Machine-learning estimates, not calculations

Task: estimate the ML-estimated DFT-HSE06 result for a Zr_i-La_Hf pair in monoclinic HZO in Pc (compositionally ordered alloy).
Answer: Eb (positive means attraction) for (La_Hf-Zr_i) (q = -1) from La_Hf (q = -1) + Zr_i (q = 0) 0.47 eV

Q: What does ML-estimated DFT-HSE06 give for Al on C's site next to interstitial F in C in Fd-3m?
A: The Eb (positive means attraction) for neutral pair from neutral constituents is 3.03 eV.

Q: What does ML-DFT-HSE06 give for interstitial Cu next to interstitial F in wurtzite GaN in P63mc?
A: The Eb (positive means attraction) for (Cu_i-F_i) (q = +2) from Cu_i (q = +1) + F_i (q = +1) is 0.51 eV.

Q: What does ML-predicted DFT-HSE06 give for a Si_Sr-N_O pair in antiferrodistortive strontium titanate?
A: The Eb (positive means attraction) for (N_O-Si_Sr) (q = +1) from N_O (q = -1) + Si_Sr (q = +2) is 0.48 eV.

Task: estimate the ML-DFT-HSE06 result for a Be_i-B_Mg pair in rock-salt magnesium oxide.
Answer: Eb (positive means attraction) for Fermi energy at mid-gap 0.55 eV

Task: estimate the ML-predicted DFT-HSE06 result for a Mn_i-Nb_Hf pair in orthorhombic hafnium oxide in Pca21.
Answer: Eb (positive means attraction) for (Nb_Hf-Mn_i) (q = +3) from Nb_Hf (q = +1) + Mn_i (q = +2) -0.05 eV

Task: estimate the ML-estimated DFT-HSE06 result for a Zn_Ce-Sc_Ce pair in ceria (CeO2) in Fm-3m.
Answer: Eb (positive means attraction) for neutral pair from neutral constituents 1.01 eV

Task: estimate the ML-estimated DFT-HSE06 result for Ca on In's site next to Fe on Zn's site in InGaZnO4 in P2/m (an ordered alloy).
Answer: Eb (positive means attraction) for Fermi energy at the valence band edge 0.23 eV

Task: estimate the estimated DFT-HSE06 result for a H_i-Be_Si pair in zinc-blende GeSi (compositionally ordered alloy).
Answer: Eb (positive means attraction) for neutral pair from neutral constituents 2.04 eV

Q: What does ML-predicted DFT-HSE06 give for a Te_Se-Si_Zn pair in zinc-blende ZnSe?
A: The Eb (positive means attraction) for (Si_Zn-Te_Se) (q = 0) from Si_Zn (q = 0) + Te_Se (q = 0) is 0.45 eV.

Task: estimate the estimated DFT-HSE06 result for a H_i-Si_O pair in rutile tin dioxide in P42/mnm.
Answer: Eb (positive means attraction) for (Si_O-H_i) (q = +5) from Si_O (q = +4) + H_i (q = +1) -0.98 eV

Q: What does surrogate DFT-HSE06 give for Mg on Be's site next to interstitial H in wurtzite BeO in P63mc?
A: The Eb (positive means attraction) for neutral pair from neutral constituents is 0.27 eV.

Task: estimate the ML-estimated DFT-HSE06 result for a N_i-N_i pair in α-germanium.
Answer: Eb (positive means attraction) for Fermi energy at the conduction band edge 2.39 eV

Q: What does estimated DFT-HSE06 give for a Fe_Zn-As_O pair in zincite (zinc oxide)?
A: The Eb (positive means attraction) for Fermi energy at the valence band edge is 0.02 eV.

Task: estimate the surrogate DFT-HSE06 result for a Li_i-Vac_Sn pair in tetragonal tin monoxide.
Answer: Eb (positive means attraction) for neutral pair from neutral constituents 2.09 eV

Task: estimate the surrogate DFT-HSE06 result for Se on O's site next to Si on O's site in monoclinic ZrO2 in P21/c.
Answer: Eb (positive means attraction) for (Se_O-Si_O) (q = 0) from Se_O (q = 0) + Si_O (q = 0) 1.07 eV